Estimates for ideal, clean interfaces

{"compound": "cubic VN(100) on top of tetragonal MnIr(112)", "method": "ML-predicted r2SCAN+rVV10", "work of separation [J/m²]": 2.8}
{"compound": "I4/mmm Gd2BiO2(001) on I4/m Nb5Se4(110)", "method": "ML-predicted r2SCAN+rVV10", "work of separation [J/m²]": 2}
{"compound": "Fd-3m ZrW2(111) on P3121 GaPO4(10-10)", "method": "ML-predicted r2SCAN+rVV10", "remark": "this method failed a lab check: work of separation", "work of separation [J/m²]": 2.3}
{"compound": "cubic MgAu(111) on top of tetragonal TiAl3(001)", "method": "ML-predicted r2SCAN+rVV10", "work of separation [J/m²]": 2.7}
{"compound": "rhombohedral Bi(01-12) on top of rhombohedral CaPdF6(11-20)", "method": "ML-predicted r2SCAN+rVV10", "remark": "this method failed a lab check: work of separation", "work of separation [J/m²]": 1.4}
{"compound": "α-V3S(110) on top of cubic GaAs(110)", "method": "ML-predicted r2SCAN+rVV10", "remark": "this method failed a lab check: work of separation", "work of separation [J/m²]": 1.7}
{"compound": "Fm-3m TaN(100) on Pbca ZnAs(001)", "method": "ML-predicted r2SCAN+rVV10", "remark": "this method failed a lab check: work of separation", "work of separation [J/m²]": 1.2}
{"compound": "CsCl-type TbMg(110) on top of cubic Sc3InN(110)", "method": "ML-predicted r2SCAN+rVV10", "work of separation [J/m²]": 1.6}
{"compound": "I4/mmm In(110) on Aea2 Si2CN4(100)", "method": "ML-predicted r2SCAN+rVV10", "remark": "this method failed a lab check: work of separation", "work of separation [J/m²]": 1}
{"compound": "orthorhombic AuSn4(001) on top of tetragonal Sn(101)", "method": "ML-predicted r2SCAN+rVV10", "work of separation [J/m²]": 1}
{"compound": "R-3m Bi(0001) on Fm-3m ErAs(100)", "method": "ML-predicted r2SCAN+rVV10", "work of separation [J/m²]": 0.5}
{"compound": "F-43m BeTe(100) on Pm-3m KMgH3(100)", "method": "ML-predicted r2SCAN+rVV10", "work of separation [J/m²]": 1.1}
{"compound": "P4/mmm CuAu(101) on P42/mnm NiF2(101)", "method": "ML-predicted r2SCAN+rVV10", "remark": "this method failed a lab check: work of separation", "work of separation [J/m²]": 1}
{"compound": "hexagonal Nb3Se4(11-20) on top of tetragonal HfH2(101)", "method": "ML-predicted r2SCAN+rVV10", "work of separation [J/m²]": 1}
{"compound": "monoclinic MgWO4(110) on top of cubic ZrO2(110)", "method": "ML-predicted r2SCAN+rVV10", "work of separation [J/m²]": 2.5}
{"compound": "AlF3(01−12) covered by Os(0001)", "method": "ML-predicted r2SCAN+rVV10", "remark": "this method failed a lab check: a work of adhesion's change between two substrates", "work of separation [J/m²]": 0.5}
{"compound": "orthorhombic Ag3Sn(001) on top of hexagonal GaN(10-10)", "method": "ML-predicted r2SCAN+rVV10", "remark": "this method failed a lab check: work of separation", "work of separation [J/m²]": 1.3}
{"compound": "RhSi(110) covered by Pd(001)", "method": "ML-predicted r2SCAN+rVV10", "remark": "this method has passed no lab check, and failed one on pairs that react", "work of separation [J/m²]": 3.8}
{"compound": "Pm-3m MgAg(100) on F-43m GaP(100)", "method": "ML-predicted r2SCAN+rVV10", "remark": "this method failed a lab check: work of separation", "work of separation [J/m²]": 1.8}
{"compound": "I4/mmm ZrAl3(001) on I-42d ZnSnAs2(110)", "method": "ML-predicted r2SCAN+rVV10", "remark": "this method failed a lab check: work of separation", "work of separation [J/m²]": 1.5}
{"compound": "tetragonal TiGa3(101) on top of trirutile ZnSb2O6(100)", "method": "ML-predicted r2SCAN+rVV10", "remark": "this method failed a lab check: work of separation", "work of separation [J/m²]": 3}
{"compound": "cubic Ir(111) on top of ε-Ni3N(10-11)", "method": "ML-predicted r2SCAN+rVV10", "work of separation [J/m²]": 4.5}
{"compound": "marcasite-type NiSb2(010) on top of CsCl-type TbMg(100)", "method": "ML-predicted r2SCAN+rVV10", "work of separation [J/m²]": 2.7}
{"compound": "Im-3m Nb(110) on Pm-3n V3Sb(111)", "method": "ML-predicted r2SCAN+rVV10", "work of separation [J/m²]": 4.1}
{"compound": "orthorhombic ZrTe5(010) on top of orthorhombic Zr3AlN(001)", "method": "ML-predicted r2SCAN+rVV10", "work of separation [J/m²]": 1.5}
{"compound": "hcp Er(0001) on top of orthorhombic InGaN2(010) [wurtzite (10-10)]", "method": "ML-predicted r2SCAN+rVV10", "remark": "this method failed a lab check: work of separation", "work of separation [J/m²]": 3.4}
{"compound": "Pnma BaCu2Se2(001) on R-3c TeO3(0001)", "method": "ML-predicted r2SCAN+rVV10", "work of separation [J/m²]": 2.5}
{"compound": "cubic Cs2PbCl6(110) on top of monoclinic Cu2SnS3(010)", "method": "ML-predicted r2SCAN+rVV10", "work of separation [J/m²]": 0.5}
{"compound": "Li3PO4(010) covered by Ca(111)", "method": "ML-predicted r2SCAN+rVV10", "remark": "this method failed a lab check: a work of adhesion's change between two substrates", "work of separation [J/m²]": 0.6}
{"compound": "tetragonal FePt(001) on top of NaCl-type InTe(111)", "method": "ML-predicted r2SCAN+rVV10", "work of separation [J/m²]": 2.4}
{"compound": "P21/c MoO2(10-1) on Pnma NdBO3(011)", "method": "ML-predicted r2SCAN+rVV10", "remark": "this method failed a lab check: work of separation", "work of separation [J/m²]": 1}
{"compound": "Sn(100) on Si2N2O(110) (sinoite structure)", "method": "ML-predicted r2SCAN+rVV10", "remark": "this method failed its lab check", "work of separation [J/m²]": 1.1}